Predictions of a model fitted to DFT (not first-principles results).

ML-HSE06 run on Sr3Er2O5Br2 (space group I4/mmm), (103) surface, from the bulk band edges (remark: 4f levels left out) finished: ionization potential = 5.13 eV
ML-r²SCAN run on calcium indium oxide (CaIn2O4) (space group #88), (101) surface, from the bulk band edges finished: ionization potential = 5.57 eV
ML-r²SCAN run on CaCdP2O7(10-1) surface (space group #2), from the bulk band edges finished: ionization potential = 7.68 eV
ML-r²SCAN run on LaCrOSe2 (space group Pnma), (100) surface, from the bulk band edges finished: ionization potential = 4.82 eV
ML-HSE06 run on ordered Mg0.5Zn0.5SnSb2(1-10) surface (space group #2), from the bulk band edges finished: ionization potential = 4.78 eV
ML-r²SCAN run on ordered Ba0.2Ca0.8O(101) surface (space group #12), from the bulk band edges finished: ionization potential = 3.90 eV
ML-HSE06 run on indium oxide (InO3) (space group #40), (010) surface, from the bulk band edges finished: ionization potential = 7.53 eV
ML-HSE06 run on Ra2ZnO3 (space group C2/c), (10-1) surface, from the bulk band edges finished: ionization potential = 3.94 eV
ML-r²SCAN run on BaSiO3 (space group P21/c), (001) surface, from the bulk band edges finished: ionization potential = 5.59 eV
ML-HSE06 run on nickel gallium oxide (NiGa2O4) (space group #8), (010) surface, from the bulk band edges finished: ionization potential = 6.92 eV
ML-HSE06 run on Na2CuP4O12(112) surface (space group #47), from the bulk band edges finished: ionization potential = 8.96 eV
ML-HSE06 run on beryllium palladium oxide (Be2PdO4) (space group #65), (110) surface, from the bulk band edges finished: ionization potential = 7.75 eV
ML-HSE06 run on La2DyTmO8 (space group P2/c), (110) surface, from the bulk band edges (remark: 4f levels left out) finished: ionization potential = 5.71 eV
ML-HSE06 run on Fr4TlSbCl12(112) surface (space group #141), from the bulk band edges finished: ionization potential = 7.11 eV
ML-r²SCAN run on Rb2FeSiSe4(001) surface (space group #121), from the bulk band edges finished: ionization potential = 3.09 eV
ML-r²SCAN run on Bi6IrO12 (space group R-3), (0001) surface, from the bulk band edges finished: ionization potential = 5.33 eV
ML-HSE06 run on ordered Ba0.5Sr0.5CO3(10-10) surface (space group #150), from the bulk band edges finished: ionization potential = 7.07 eV
ML-r²SCAN run on silver copper fluoride (Ag2Cu3F8) (space group #12), (201) surface, from the bulk band edges finished: ionization potential = 6.25 eV
ML-HSE06 run on Cr2O3(PO4) (space group P21), (100) surface, from the bulk band edges finished: ionization potential = 8.70 eV
ML-HSE06 run on Ba2Cu3O4Cl2 (space group P-6), (0001) surface, from the bulk band edges finished: ionization potential = 5.94 eV
ML-r²SCAN run on Rb3Ba6Gd3In4O21(010) surface (space group #1), from the bulk band edges finished: ionization potential = 3.77 eV
ML-r²SCAN run on yttrium indium nitride (YIn2N3) (space group #62), (001) surface, from the bulk band edges finished: ionization potential = 4.66 eV
ML-r²SCAN run on lanthanum iron gallium selenide (La3FeGaSe7) (space group #173), (11-20) surface, from the bulk band edges finished: ionization potential = 3.71 eV
ML-HSE06 run on SrMgZnTeO6 (space group P-3), (0001) surface, from the bulk band edges finished: ionization potential = 6.01 eV